| Compound | Functional | Remark | Result |
|---|---|---|---|
| Zr(0001)–NbB(111) (CrB structure) interface | ML-r2SCAN+rVV10 | this method failed a lab check | ideal work of separation 4.30 J/m² |
| Ag(111)–GaN(10−10) (wurtzite structure) interface | ML-r2SCAN+rVV10 with HSE06 band edges | - | ΦBn 1.45 eV |